Surrogate-model predictions

[estimated HSE06] cubic Y2O3 (Ia-3), nearest-neighbor pair of P at an O site and F replacing an O atom (remark: shallow levels aren't counted): transition level above valence band (+2/0) = 2.4 eV
[ML-estimated HSE06] rutile GeO2, Si on O's site next to W on Ge's site (remark: shallow levels aren't counted): transition level above valence band (+8/+6) = 0.45 eV
[ML-estimated HSE06] C (Fd-3m), one As atom in place of a host C atom with a single Fe interstitial as its nearest neighbour (remark: shallow levels aren't counted): thermodynamic charge transition level (+2/+1) from the valence band = 2.29 eV
[ML-predicted HSE06] θ-Al2O3, nearest-neighbor pair of a Mn_i interstitial and a Sb_Al substitution (remark: shallow levels aren't counted): +1/0 thermodynamic level (from VBM) = 4.36 eV
[ML-estimated HSE06] 3C-SiC, complex of substitutional Co on the Si sublattice and Sc in place of one C atom (remark: shallow levels aren't counted): 0/-1 level relative to the VBM = 1.76 eV
[surrogate HSE06] diamond cubic Si (Fd-3m), P replacing a Si atom paired with a Cu interstitial (remark: shallow levels aren't counted): +2/+1 charge-state transition energy above the VBM = 0.53 eV
[ML-estimated HSE06] monoclinic HfO2, Cd on Hf's site next to Ti on Hf's site (remark: shallow levels aren't counted): (-1/-2) level measured from the valence band maximum = 1.16 eV
[surrogate HSE06] monoclinic ZrO2, As at a site normally held by O as a nearest neighbour of Nb on the Zr sublattice (remark: shallow levels aren't counted): 0/-1 charge-state transition energy above the VBM = 4.12 eV
[estimated HSE06] wurtzite AlN, Li_i defect directly beside a vacancy on the Al sublattice (remark: shallow levels aren't counted): location of ε(+1/0) above the valence band edge = 1.03 eV
[ML-HSE06] fluorite CaF2, complex formed by sodium incorporated on the calcium sublattice and a vanadium interstitial (remark: shallow levels aren't counted): (0/+) charge transition level above the VBM = 5.94 eV
[estimated HSE06] h-BN, Be substituting for B as a nearest neighbour of substitutional Li on the B site (remark: shallow levels aren't counted): 0/-1 level relative to the VBM = 1.67 eV
[ML-predicted HSE06] rock-salt MgO, F on O's site next to interstitial Co (remark: shallow levels aren't counted): thermodynamic charge transition level (+4/+3) from the valence band = 0.5 eV
[ML-predicted HSE06] Hf0.5Zr0.5O2 in hafnia's polar orthorhombic form, with Hf and Zr in alternate (001) planes, Fe_i defect and an interstitial Cr atom on neighbouring sites (remark: shallow levels aren't counted): energy of the +7/+6 transition above the valence band top = 0.81 eV
[estimated HSE06] In0.5Ga0.5As, with In and Ga in alternate (001) planes (the real alloy is mostly random), Sn-on-In substitution paired with the As interstitial at nearest-neighbour distance (remark: shallow levels aren't counted): transition level for +2/0 relative to the VBM = 0.49 eV
[ML-predicted HSE06] SiGe, ordered as zinc blende (the real alloy is random), extra, interstitial O atom beside F in place of one Si atom (remark: shallow levels aren't counted): (+2/+1) level measured from the valence band maximum = 0.06 eV
[estimated HSE06] hexagonal La2O3, nearest-neighbour pair of the Sn_La substitutional defect and a vacancy on the O sublattice (remark: shallow levels aren't counted): transition level above valence band (+3/+1) = 3.28 eV